Estimated by a model fitted to DFT

- Pmmn Cu3Sn(100) on P42/mnm NiF2(110): surrogate r2SCAN+rVV10 (remark: this method failed a lab check: work of separation) work of interfacial separation 0.7 J/m^2
- P63/mmc Hf(0001) on Pnma Ru2Si(001): surrogate r2SCAN+rVV10 work of interfacial separation 5 J/m^2
- hexagonal Mg(0001)/cubic ZnSe(100) interface: surrogate r2SCAN+rVV10 (remark: this method failed a lab check: work of separation) work of interfacial separation 0.7 J/m^2
- lithium niobate-type LiTaO3(11−20)/Be(0001) interface: surrogate r2SCAN+rVV10 (remark: this method failed a lab check: a work of adhesion's change between two substrates) work of separation (WoS) 1.3 J/m^2